Surrogate-model predictions

ML-predicted HSE06 gives a Si self-interstitial next to the Cu interstitial in quartz (silicon dioxide) (space group No. 154) (remark: shallow levels aren't counted) an E(0/1-) - E_VBM of 6.42 eV.

ML-HSE06 predicts that the F interstitial next to C at the O position in dicopper oxide (Cu2O) (space group No. 224) has an E_b (positive means attraction) for C_O′ + F_i′ -> (C_O-F_i)′′ of -0.23 eV.

ML-estimated HSE06 gives Ti at the Zn position next to F at the Te position in cubic zinc telluride (remark: shallow levels aren't counted) an E(3+/2+) - E_VBM of 0.02 eV.

ML-predicted HSE06 gives Mo on Ga's site next to a vacancy of Sb in zinc-blende GaSb (space group F-43m) an E_b (positive means attraction) for neutral defects of 1.13 eV.

surrogate HSE06 gives Se at the N position next to Mg at the Si position in sinoite (disilicon dinitride oxide) an E_b (positive means attraction) for Mg_Si′ + Se_N^• -> (Mg_Si-Se_N)^× of 1.71 eV.

surrogate HSE06 gives vanadium at the C position next to Mn at the Si position in 4H-silicon carbide an E_b (positive means attraction) for Fermi level at the conduction band minimum of 0.47 eV.

estimated HSE06 gives a S-site vacancy next to Al at the Mo position in 2H-molybdenum(IV) sulfide an E_b (positive means attraction) for neutral defects of 0.59 eV.

surrogate HSE06 predicts that an O-site vacancy next to Cd at the Hf position in monoclinic hafnium dioxide has an E_b (positive means attraction) for Fermi level at the conduction band minimum of 0.74 eV.

ML-estimated HSE06 predicts that Zn at the Al position next to Mn at the Al position in wurtzite aluminum nitride has an E_b (positive means attraction) for neutral defects of 1.13 eV.

ML-predicted HSE06 gives the Mn interstitial next to the H interstitial in beta-silicon nitride an E_b (positive means attraction) for H_i^• + Mn_i^× -> (H_i-Mn_i)^• of 1.17 eV.

ML-predicted HSE06 predicts that Mg at the Sn position next to Ga at the Sn position in tetragonal rutile stannic oxide has an E_b (positive means attraction) for neutral defects of 1.05 eV.

ML-estimated HSE06 predicts that V_O-mediated F_O diffusion in titania (TiO2) (space group No. 136) (rutile, +3 charge state) has a migration barrier of 0.95 eV.

ML-HSE06 predicts that In on Ga's site next to interstitial Cr in wurtzite GaN (space group P63mc) has an E_b (positive means attraction) for neutral defects of 0.13 eV.

ML-HSE06 gives the Cu interstitial next to Si on a lattice site in diamond-cubic germanium an E_b (positive means attraction) for neutral defects of 0.04 eV.

ML-HSE06 predicts that Ti at the La position next to C at the La position in A-lanthanum(III) oxide has an E_b (positive means attraction) for C_La′′′′′ + Ti_La^× -> (C_La-Ti_La)′′′′′ of 0.76 eV.

ML-estimated HSE06 gives Cd on Si's site next to Sn on Si's site in diamond cubic Si (space group Fd-3m) an E_b (positive means attraction) for neutral defects of 0.34 eV.

ML-estimated HSE06 gives the vanadium interstitial next to As on a lattice site in carbon (C) (space group No. 227) (remark: shallow levels aren't counted) an E(0/1-) - E_VBM of 5.17 eV.

surrogate HSE06 predicts that Mg at the Sn position next to Al at the Sn position in alpha-stannous oxide has an E_b (positive means attraction) for Al_Sn^• + Mg_Sn^× -> (Al_Sn-Mg_Sn)^• of 0.09 eV.

ML-HSE06 predicts that C on O's site next to interstitial C in β-Ga2O3 (space group C2/m) (remark: shallow levels aren't counted) has an E(1+/0) - E_VBM of 2.55 eV.

surrogate HSE06 gives V_Zn-mediated Ti_Zn diffusion in zinc(II) oxide (ZnO) (space group No. 186) (wurtzite, neutral) a migration barrier of 1.62 eV.

ML-estimated HSE06 gives P at the In position next to Ge at the In position in bixbyite indium sesquioxide (space group No. 206) (remark: shallow levels aren't counted) an E(3+/1+) - E_VBM of 2.32 eV.

ML-estimated HSE06 predicts that Cu_i migration in HZO (HfZrO4) (space group No. 7) (ordered ferroelectric, -1 charge state) has a migration barrier of 1.19 eV.

ML-estimated HSE06 gives Cr migration by the interstitial mechanism in BN (space group F-43m) (zinc-blende, charge +3) a migration barrier of 2.2 eV.

surrogate HSE06 predicts that Br at the Te position next to As at the Te position in sphalerite-type cadmium telluride has an E_b (positive means attraction) for neutral defects of 1.74 eV.